ML-DFT-r2SCAN predicts that Mg₃Y₄ (space group I4/mmm) has a reflectivity (633 nm) of 59 %.
ML-DFT-HSE06 predicts that PrHO (space group F4̄3m) has an index of refraction of 2.1.
ML-DFT-r2SCAN predicts that SrRu₃Mg₂ (space group P6/mmm) has a stiffness coefficient c33 of 147 GPa.
ML-r²SCAN with HSE06 band edges gives the Pt₂Ge/diamond(111) contact (remark: this method failed a lab check) a p-SBH of 1.0 eV.
ML-DFT-r2SCAN predicts that Au₃Al (space group Pm3̄m) has a F_vib including zero-point energy at 100 K of 9 meV per atom.
ML-DFT-r2SCAN gives TaVHf₂ (space group Pmma) a DOS at EF of 0.9 per eV per atom.
ML-DFT-r2SCAN predicts that Sc₂CrPd₉ (space group P4/mmm) has a stiffness coefficient c66 of 89 GPa.
ML-GW (G0W0@r²SCAN) predicts that SrZnS₂ (space group Pnma) has a predicted band gap including spin-orbit coupling of 4.0 eV.
ML-r²SCAN+rVV10 shifted to the HSE06 gap predicts that aluminum telluride (space group Cc) has a n∞ of 2.7.
ML-r²SCAN and r²SCAN+rVV10 gives Cs₃Y₂Br₉ (space group R3̄c) an ε0 − ε∞ of 3.7.
ML-DFT-r2SCAN predicts that Mn₅Cr₃Ni₅Mo₂W₅ (space group Pmma) has a stiffness coefficient c12 of 131 GPa.
ML-r²SCAN + spin-orbit coupling predicts that C₈H₁₄O₂N₂ (space group C2/c) has a spin-splitting energy ΔE (CB) of 0 meV.